## Zn2SnSiAs4 (space group I-4)
ML-r2SCAN+rVV10, quasi-harmonic to first order results
average linear CTE at 300 K (r2SCAN): 6.5 ppm/K

## MoSSe monolayer (S side down) on a Pb (110) electrode
ML-r2SCAN+rVV10 results
unrelaxed interfacial cleavage energy: 0.48 J m⁻²

## germanium arsenide (space group P-1), Al-on-Ge substitution (Al_{Ge})
an ML model of the study of a defect (r2SCAN, against HSE06's band edges) results
remark: further charges may be stable
defect formation energy for a midgap Fermi level, minimized over the allowed atomic chemical potentials: 0.45 eV

## CPO2NF2 (space group I-4)
ML-HSE06 hybrid DFT results
clamped-ion dielectric permittivity ε(∞): 2.12

## NaYHgPt (space group Cmcm)
ML-r2SCAN meta-GGA results
E_f: -0.67 eV per atom

## Hf3TaN2 (space group P6_3/mmc)
ML-PBEsol with spin–orbit coupling results
intrinsic resistivity at 300 K: 42.7 micro-ohm cm

## Si1−xSnx (x = 0.125)/Si1−xGex (x = 0.75) heterostructure grown on Si(001)
ML-HSE06 with spin–orbit coupling results
remark: this method failed a lab check
VBM of Si0.875Sn0.125 relative to Si0.25Ge0.75: -0.29 eV

## F-43m BeSe(110) on P-3m1 La2O3(0001)
ML-r2SCAN+rVV10 results
remark: this method failed a lab check
separation work: 1.16 J m⁻²

## Ir3Se5 (space group P2_1/m)
ML-r2SCAN+rVV10 results
predicted band gap: 0.00 eV

## TiSiOF6 (space group P2_1/c), (110) face, from the bulk band edges
ML-HSE06 hybrid DFT results
ionization potential: 11.55 eV

## ScPdZn11 (space group C2/m), pair of Sc_Zn and Zn_Sc antisite defects, charge: 0
ML-r2SCAN meta-GGA results
formation energy of a pair of neighbouring anti-site defects: 1.62 eV

## Tm2MoO6 (space group C2/c), neutral O vacancy (V_{O}), O-rich
ML-r2SCAN meta-GGA results
formation energy E_f: 4.15 eV

## silver ferrite (space group Pna2_1), pair of Ag_Fe and Fe_Ag antisite defects, charge: 0
ML-r2SCAN meta-GGA results
formation energy of a pair of neighbouring anti-site defects: 1.86 eV

## NaAg(CrO4)2 (space group C2/m)
ML-r2SCAN meta-GGA results
predicted band gap: 0.79 eV

## AsAu2Si (space group Cmcm)
ML-r2SCAN meta-GGA results
E_f: 0.06 eV per atom

## P2O5–SrO–In2O3 glass (31 mol% P2O5, 59.2 mol% SrO, 9.9 mol% In2O3)
ML-r2SCAN+rVV10 results
remark: a learned potential made the glass
Young's modulus: 54 GPa